Rough figures, taken from calculations and perturbed at random

Task: estimate the approximate HSE06 result for B on Si's site next to a vacancy of C in 4H-SiC.
Answer: +1/0 charge-state transition energy above the VBM 2.47 eV

Task: estimate the approximate HSE06 result for the first-neighbour pair formed by Au at a site normally held by Si and interstitial H in diamond cubic Si.
Answer: +1/0 level, VBM-referenced 0.14 eV